A fitted model's guesses for known or invented materials (not first-principles results)

Cs3Rb6Zn4BiF24 (space group P-3m1) by ML-r2SCAN meta-GGA (remark: without LO-TO splitting) -> ω_max(Γ) 518 cm-1